- As2Pb2Te5 (P-3m1): ML-r2SCAN+rVV10 hole mass 0.23 m_e
- AlCuMgNiO5 (P-1): ML-DFT-r2SCAN hole mass 2.7 m_e
- FN3Sr (P2_1/m): ML-DFT-r2SCAN hole mass 4 m_e
- GdNbO6Sr2 (Fm-3m): ML-DFT-r2SCAN hole mass 1.9 m_e
- Cr4Cu3F32Fe (P2_1): ML-r2SCAN+U hole mass 18 m_e
- AlPSe2S2 (C2): ML-r2SCAN+rVV10 hole mass 1.0 m_e
- C12H9INb2O (Cc): ML-r2SCAN+rVV10 hole mass 11 m_e
- F8La2Mn (C2/m): ML-DFT-r2SCAN hole mass 24 m_e
- H6Rb2Sn (Fm-3m): ML-r2SCAN+rVV10 hole mass 1.1 m_e
- HKSe (P2_1/m): ML-r2SCAN+rVV10 hole mass 1.4 m_e
- MgO3Sn2 (Pnma): ML-DFT-r2SCAN hole mass 0.7 m_e
- CsTeOF5 (P1): ML-DFT-r2SCAN hole mass 21 m_e